ML-r2SCAN gives amorphous Ga31Hf26Co22Nb21 oxide (remark: a learned potential made the glass) a zero-frequency dielectric constant of 16.
ML-r²SCAN+rVV10 gives Ge3F8 (space group P21/c) a bulk modulus of 30 GPa.
ML-r²SCAN+rVV10 gives bilayer NbRuTe4 (remark: this method failed a lab check) a reversible work of separation per unit interface area of 0.37 J m-2.
ML-r²SCAN+rVV10 gives the ZrSiTe/ML GeS contact an unrelaxed work of separation W_sep of 0.3 J m-2.
ML-r2SCAN predicts that Ga as a dilute alloying solute in cubic Ta (tantalum) (space group Im-3m) has a solution energy relative to the elemental solute of -0.4 eV.
ML-r²SCAN+rVV10 gives monolayer PtTe2 on Cr(110) an unrelaxed work of separation W_sep of 2.0 J m-2.
ML-r²SCAN with HSE06 band edges predicts that the TiIr3/6H-SiC(0001) interface (remark: this method failed a lab check) has an electron Schottky barrier of 1.3 eV.
ML-r²SCAN+rVV10 with HSE06 band edges predicts that trigonal Te(10-10) on top of monoclinic Nb2O5(100), coincidence cell 2 has a valence-band edge of Te above that of Nb2O5 of 3.7 eV.
ML-r²SCAN+rVV10 with HSE06 band edges predicts that the TaS2/ML phosphorene contact (remark: this method failed a lab check) has an electron Schottky barrier of 1.4 eV.
ML-r2SCAN gives Y0.56Si0.44O1.38N0.23 glass (remark: a learned potential made the glass) an estimated gap with tail states of 3.8 eV.
ML-r2SCAN predicts that tetragonal Zr2O5 (space group I-4) has an estimated electronic band gap of 3.1 eV.
ML-r²SCAN+rVV10 and HSE06 predicts that orthorhombic Fe3Cu2Hg9Bi3S19 (space group Pnma) has a static dielectric constant ε0 of 20.
ML-r2SCAN gives Ti0.68Si0.32O1.45N0.36 glass (remark: a learned potential made the glass) an E_form of -2.5 eV per atom.
ML-r²SCAN+rVV10 gives monoclinic Sr2ZnSbAs (space group P21/m) (300 K) a phonon thermal conductivity of the isotopically pure crystal of 1.8 W/(m·K).
ML-r2SCAN gives a (101)-oriented tetragonal AgHg2AlS4 surface (space group I-42m) (from the bulk band edges) an ionisation energy of 6.1 eV.
ML-RPBE predicts that a (010)-oriented orthorhombic Sc3Mg5O8 surface (space group C2221) has a RPBE-calculated oxygen adsorption energy ΔE_O* of -2.0 eV.
ML-r²SCAN+rVV10 with HSE06 band edges gives P6/mmm NdGa2(0001) on P63mc AlN(0001)A, fit 3 (remark: this method failed a lab check; 4f levels left out) an electron Schottky barrier of 2.7 eV.
ML-r²SCAN+rVV10 with HSE06 band edges predicts that the Ti2CCl2/ML MoS2 contact (remark: this method failed a lab check) has an electron Schottky barrier of 0.6 eV.
ML-r2SCAN predicts that Sn in Au at 700 K has a Gibbs energy of GB segregation of -0.3 eV.
ML-r2SCAN gives rhombohedral BiAu3O6 (space group R3m) a hole effective mass of 2.2 m_0.
ML-r²SCAN+rVV10 predicts that Bi2O3-doped Y2O3 glass (12 mol% Bi2O3) (remark: a learned potential made the glass) has an E_form of -3.5 eV per atom.
ML-PBEsol predicts that a (01-12)-oriented rhombohedral TaTi3OsGa3 surface (space group R-3m) has a work function φ of 4.1 eV.
ML-r²SCAN+rVV10 with HSE06 band edges predicts that α-Ta(110)/rhombohedral Ga2O3(0001) (remark: this method failed a lab check) has an electron Schottky barrier of 0.5 eV.
ML-r²SCAN with HSE06's shift gives amorphous Si65Hf35 oxynitride with 24% N (remark: a learned potential made the glass; this method failed a lab check) an estimated Tauc band gap of 4.6 eV.
ML-r²SCAN+U gives monoclinic ordered Ni4C3Se1.5S10.5 (space group C2/m) a hole effective mass of 2.5 m_0.
ML-r2SCAN gives tetragonal Ca2Ga4Cu2Pt3Au6 (space group I-4m2) a bulk modulus of 119 GPa.
ML-r2SCAN predicts that orthorhombic RbBeRhSe3 (space group Cmcm) has a bulk modulus of 38 GPa.
ML-r²SCAN with HSE06's shift gives Se47Ge32Te12Sb9 glass (remark: a learned potential made the glass; this method failed a lab check) an estimated Tauc band gap of 1.1 eV.
ML-r2SCAN predicts that orthorhombic LiTlNpS3 (space group Cmcm) has a shear modulus μ of 18 GPa.
ML-r2SCAN gives a (10-11)-oriented rhombohedral Pt3Rh8 surface (space group R-3) a work function φ of 4.9 eV.
ML-r2SCAN predicts that monoclinic KRb2Sc3Te6 (space group C2) has a shear modulus μ of 18 GPa.
ML-r2SCAN predicts that orthorhombic NaSbTeO6 (space group Imma) has an isotope-pure κph at room temperature, averaged over directions (BTE, r2SCAN) of 5 W/(m·K).